ML-DFT (r2SCAN) predicts that Sb₂O₅ (antimony pentoxide) (P2₁2₁2₁) (remark: without LO-TO splitting) has a maximum zone-center phonon frequency (no LO-TO splitting) of 877 cm-1.